ML-r2SCAN+rVV10 with HSE06 band edges predicts that InAlAs2(100) (P-4m2) [zincblende (110)] covered by Fe(110) (Im-3m) (remark: this method failed a lab check) has an n-SBH of 0.36 eV.

ML-r²SCAN gives In solute in Pt at 700 K a free energy of grain boundary segregation of -0.17 eV.

ML-r²SCAN predicts that HoCu4Be (P-6m2) has an E_form of -0.21 eV/atom.

ML-r²SCAN gives TiCu2 (#139) a plasma frequency of 2.78 eV.

ML-r²SCAN predicts that PdAuTe4 (#12) has a bulk modulus B0 of 58 GPa.

ML-HSE06 gives Ba2AsO3N (#62) an ε_inf of 3.60.

ML-HSE06 gives Sr2MgFe2P2PdO15 (C2/c) a predicted band gap of 1.90 eV.

ML-r2SCAN+U gives Sr4Mo3O10 (Immm) a plasma frequency of 2.73 eV.

ML-r2SCAN+rVV10 predicts that LiScU2O4I8 (P-1) has a modulus of rigidity (G) of 9.2 GPa.

ML-r2SCAN+U predicts that a neutral F vacancy in Rb3Co2MoF11 (R-3m) (F-rich) has an E_form of 5.42 eV.

ML-r2SCAN with HSE06's shift predicts that amorphous 63.9Na₂O–36.1SiO₂ (mol%) (remark: a learned potential made the glass; this method failed a lab check) has a predicted optical band gap Eg from the Tauc plot of 4.08 eV.

ML-r²SCAN predicts that AgZnAlTe3 (100) (#20) has a VBM depth below vacuum of 5.44 eV.